Task: estimate the ML-r²SCAN+rVV10 result for monolayer ZrSe₂ supported on Cu(100).
Answer: rigid work of separation 1.1 J m⁻²

Task: estimate the ML-r²SCAN+rVV10 with HSE06 band edges result for a film of Ta₂C(101̄0) (P3̄m1) on InS(100) (Pnnm) (remark: this method failed a lab check).
Answer: Ec − EF at the interface 0.3 eV

Task: estimate the ML-r²SCAN+rVV10 result for ordered Na₁.₅Li₁.₅CuPd₂O₆ [Pc, #7] (remark: without LO-TO splitting).
Answer: maximum zone-center phonon frequency (no LO-TO splitting) 632 cm^-1

Task: estimate the ML-r2SCAN meta-GGA result for SrCa₂Ge (strontium calcium germanide) [Cmcm, #63].
Answer: K0 27 GPa

Q: What does ML-r²SCAN+rVV10 give for amorphous Lu55K23B22 oxide (remark: a learned potential made the glass)?
A: The energy of formation is -3.2 eV atom⁻¹.

Task: estimate the ML-r2SCAN meta-GGA result for Pd₈Zn₂P (palladium zinc phosphide) [P4/mmm, #123].
Answer: shear modulus G 50 GPa

Q: What does ML-r²SCANh give for Sb26IrN27 [F-43m]?
A: The predicted energy band gap is 1.4 eV.

Q: What does ML-r²SCAN+rVV10 give for MgAl₂Se₄(0001) (R3̄m)/Ge(110) (Fd3̄m) (remark: this method failed a lab check)?
A: The interfacial work of separation is 0.2 J m⁻².

Task: estimate the ML-r²SCAN with HSE06 band edges result for Ni3Ge on β-Ga2O3(001) (remark: this method failed a lab check).
Answer: Ec − EF at the interface 0.9 eV

Q: What does ML-r2SCAN meta-GGA give for CaRuIrP₂ (calcium ruthenium iridium phosphide) [I4̄m2, #119]?
A: The plasma energy ħω_p is 3.9 eV.

Task: estimate the ML-r²SCAN+rVV10 result for NaAlGeSe₄ [I4̄, #82].
Answer: predicted energy band gap 2.5 eV

Task: estimate the ML-r2SCAN meta-GGA result for the Ga_Pd + Pd_Ga antisite pair in Y-Ga-Pd-Pt compound Y₃Ga₆Pd₅Pt₁₀ [P4mm, #99] (charge: 0).
Answer: energy required to interchange two atoms on nearby lattice sites 0.8 eV